{"compound": "Sb8Se3S9", "space_group": "P-1", "system": "interstitial Cl", "method": "ML-r²SCAN+rVV10, against HSE06's band edges", "energy separation between the deepest defect level and the nearest band edge [eV]": 0.61}
{"compound": "NiCr2Re3(PO4)6", "space_group": "P1", "method": "ML-r²SCAN+U", "predicted bandgap volume deformation potential αV [eV]": 0.32}